Estimates, from a fitted model

Each compound, then its ML-estimated band gap [eV]
CsBr₃ is 2.5
In₀.₀₉TePb₀.₉₁ is 0.35
Ca₂Ni(MoO₃)₃ is 0.9
Zn₂AsN₃ is 2.8
NiRh₂O₄ is 1.8
Li₂In₂GeS₅.₈₈Te₀.₁₂ is 3.3
Al₂Ge₀.₈₅Si₀.₁₅Se is 1.7
Ge₀.₄Mo₀.₆Se₂ is 1.1
AlSmCl₆ is 6.0
Cu2S0.3Se3.7SnZn is 1.0
Mg₀.₃Mn₀.₇GeN₂ is 2.7
Ca0.98Sr0.02La2S4 is 2.7
Co₄SiWI₂O₇ is 2.3
Sn0.33Ca0.67Te is 1.4
Pb₀.₄Sn₀.₆Br₂ is 3.2
P₂CSe₂Br₂O₂ is 3.1
CsK₂TmAl₂S₆ is 3.7
Li₃Sc₂V₆C₁₂O₂₇ is 2.3
ZrSiSe₄ is 1.6
NaFeBr₃ (C222₁, No. 20) is 3.0
Fe0.1Cr0.9CoO4 is 1.4
Li₂Si₃NiS₈ is 2.4
KCuBr₃ is 1.8
Sc₁.₂In₄.₈TeO₁₂ is 3.6